Surrogate-model predictions

Compound; Theory; Remark; Work of separation [J/m²]
InGaO3(10-10)/YPO4(100) junction; surrogate r²SCAN+rVV10; -; 1.1
P-62m TaN(11-20) on P42/nmc ZrO2(001); surrogate r²SCAN+rVV10; this method failed a lab check: work of separation; 0.64
Pnma IrGe(001) on I4/mmm In(101); surrogate r²SCAN+rVV10; -; 1.87
Pd3Te2(010)/FeS2(100) junction; surrogate r²SCAN+rVV10; this method failed a lab check: work of separation; 1.38
hexagonal Co(0001)/BaSnO3(110) junction; surrogate r²SCAN+rVV10; this method failed a lab check: work of separation; 2.16
Ni3C(11-23)/As(0001) junction; surrogate r²SCAN+rVV10; -; 1.75
Ni3Si(110)/HoTl(110) junction; surrogate r²SCAN+rVV10; -; 3.45
Hf(0001) coating on SrMoO3(110); surrogate r²SCAN+rVV10; this method has passed no lab check, and failed one on pairs that react; 3.41
P63/mcm Hf5Al3N(0001) on I-42m Ag2BaGeS4(100); surrogate r²SCAN+rVV10; this method failed a lab check: work of separation; 2.18
VB(010)/YPd3(111) junction; surrogate r²SCAN+rVV10; -; 3.59
Ni3N(11-21)/ZrS3(001) junction; surrogate r²SCAN+rVV10; this method failed a lab check: work of separation; 1.31
R-3m RbDyO2(0001) on Pnma SrZrO3(010); surrogate r²SCAN+rVV10; -; 0.35
CuScO2(10-10)/SrSe(100) junction; surrogate r²SCAN+rVV10; -; 0.46
I4/m Nb21S8(100) on P63/m Nb3S4(10-10); surrogate r²SCAN+rVV10; -; 1.92
R3m NiS(02-21) on P63/mmc Be(0001); surrogate r²SCAN+rVV10; -; 2.03
Pbam Ca2SnO4(101) on F-43m Li2AgSb(110); surrogate r²SCAN+rVV10; -; 1.2
PtCoO2(0001)/ThTe(111) junction; surrogate r²SCAN+rVV10; -; 5.28
FePt(101)/WSe2(0001) junction; surrogate r²SCAN+rVV10; this method failed a lab check: work of separation; 0.68
Pmc21 ScAlN2(010) [wurtzite (10-10)] on Fm-3m NaH(100); surrogate r²SCAN+rVV10; -; 1.02
Fm-3m TiC(100) on Pa-3 PdSb2(100); surrogate r²SCAN+rVV10; -; 1.01
NiAs(10-10)/AlTi4N3(0001) junction; surrogate r²SCAN+rVV10; -; 3.66
FePt(101)/CuAl2(101) junction; surrogate r²SCAN+rVV10; -; 3.53
Ta(110)/Pb2O3(100) junction; surrogate r²SCAN+rVV10; this method failed a lab check: work of separation; 3.69
Au(111)/TiGa3(001) junction; surrogate r²SCAN+rVV10; -; 2.77
F-43m NiMnSb(111) on P-6m2 LiPd(10-11); surrogate r²SCAN+rVV10; -; 2.67
CaI2(0001)/InSb(111)B junction; surrogate r²SCAN+rVV10; -; 0.16
TiAl3(112)/TiP2S6(100) junction; surrogate r²SCAN+rVV10; this method failed a lab check: work of separation; 1.09
CaZrO3(001)/RbLaO2(10-14) junction; surrogate r²SCAN+rVV10; -; 0.62
Ca(111) on B-ended ScB2(11−21) (aluminium diboride structure); surrogate r²SCAN+rVV10; this method has passed no lab check, and failed one on pairs that react; 2.64
Ho2O3(110)/YAlO3(001) junction; surrogate r²SCAN+rVV10; -; 2.01
As(0001)/AlP(111)B junction; surrogate r²SCAN+rVV10; this method failed a lab check: work of separation; 0.36
CoPt(101)/ScB12(111) junction; surrogate r²SCAN+rVV10; -; 4.97